Values estimated by a neural network for real and hypothetical materials:

We ran ML-DFT-r2SCAN on Mg and Si on each other's sites in PtMgSi2 (I-42d) (charge: 0) and found that its energy to exchange two nearby atoms is 1.42 eV.

When the Co–Nb antisite pair in Ca2CoNb3Ge4 (P-4m2, No. 115) (charge: 0) is calculated with ML-DFT-r2SCAN, the energy to exchange two nearby atoms is 0.73 eV.

When the Ca–Os antisite pair in Ca4OsO6 (R-3c, No. 167) (charge: 0) is calculated with ML-DFT-r2SCAN, the energy to exchange two nearby atoms is 3.56 eV.

When the Ca–Bi antisite pair in KCaBi (Pnma, No. 62) (charge: 0) is calculated with ML-r2SCAN+rVV10, the energy to exchange two nearby atoms is 4.43 eV.

When the Os–Be antisite pair in U4Os7Be6 (Im-3m, No. 229) (charge: 0) is calculated with ML-DFT-r2SCAN, the energy to exchange two nearby atoms is 1.15 eV.

We ran ML-DFT-r2SCAN on Ba and Mg on each other's sites in Ba4MgCo (F-43m) (charge: 0) and found that its energy to exchange two nearby atoms is 0.72 eV.

We ran ML-DFT-r2SCAN on the Al–Co antisite pair in Ta3Co8Al (P3m1, No. 156) (charge: 0) and found that its energy to exchange two nearby atoms is 0.14 eV.

We ran ML-DFT-r2SCAN on the Ir–Fe antisite pair in Fe3Ir (Pmmn, No. 59) (charge: 0) and found that its energy to exchange two nearby atoms is 0.10 eV.

We ran ML-DFT-r2SCAN on Se and Mo on each other's sites in Mo6Se (P-1) (charge: 0) and found that its energy to exchange two nearby atoms is 2.50 eV.

When Ga and Zn on each other's sites in ZnGa2SiN4 (I-42m) (charge: 0) is calculated with ML-DFT-r2SCAN, the energy to exchange two nearby atoms is 0.48 eV.

We ran ML-DFT-r2SCAN on Be and Li on each other's sites in BeLi3Se4 (P-43m) (charge: 0) and found that its energy to exchange two nearby atoms is 0.41 eV.

We ran ML-r2SCAN+U on the Fe–Ta antisite pair in FeTaO4 (iron orthotantalate) (C2/m, No. 12) (charge: 0) and found that its energy to exchange two nearby atoms is 1.52 eV.